{"compound": "amorphous Ti87La8Si5 oxide", "method": "ML-r2SCAN+rVV10", "remark": "a learned potential made the glass", "density [g/cm³]": 4.10}
{"compound": "amorphous GeSi (atomic ratio Ge:Si = 39:61)", "method": "ML-r2SCAN+rVV10", "remark": "a learned potential made the glass", "density [g/cm³]": 4.35}
{"compound": "amorphous GeSbS (atomic ratio Ge:Sb:S = 19:18:63)", "method": "ML-r2SCAN+rVV10", "remark": "a learned potential made the glass", "density [g/cm³]": 3.29}
{"compound": "amorphous Sn61Ga25Ge14 oxide", "method": "ML-r2SCAN+rVV10", "remark": "a learned potential made the glass", "density [g/cm³]": 6.05}
{"compound": "amorphous Bi–Ti–Hf–O (15.4 at.% Bi, 12.2 at.% Ti, 8.3 at.% Hf and 64.1 at.% O)", "method": "ML-r2SCAN+rVV10", "remark": "a learned potential made the glass", "density [g/cm³]": 7.55}
{"compound": "amorphous Si55K36Nb9 oxide", "method": "ML-r2SCAN+rVV10", "remark": "a learned potential made the glass", "density [g/cm³]": 2.49}
{"compound": "amorphous TaCoSiB (atomic ratio Ta:Co:Si:B = 23:4:15:58)", "method": "ML-r2SCAN meta-GGA", "remark": "a learned potential made the glass", "density [g/cm³]": 8.97}
{"compound": "amorphous Al–Ti–Y–O (13.9 at.% Al, 12 at.% Ti, 11.7 at.% Y and 62.4 at.% O)", "method": "ML-r2SCAN+rVV10", "remark": "a learned potential made the glass", "density [g/cm³]": 4.14}